# Machine-learning estimates for real and hypothetical materials (not calculations)

## La₂ZrAl₂As₆Pt₄ in P2₁/c, monoclinic
ML-DFT-r2SCAN results
hydrostatic bulk modulus: 112 GPa

## Ba₄Cr₂WSeO₁₂ in R-3m, rhombohedral
ML-r2SCAN+U results
hydrostatic bulk modulus: 102 GPa